# Approximate values from a learned model for real and hypothetical materials (not calculations)

Compound  Space group  Method  Result
La$_{2}$Fe$_{4}$GeB$_{4}$C  P$\bar{3}$m1  ML-DFT (r2SCAN)  absorption of a small sphere in water (400 to 700 nm) 15.1 μm²/μm³
Bi$_{4}$SbAsSe$_{2}$  P2/m  ML-r2SCAN+rVV10  interband ε2 (1.25 eV) 46.2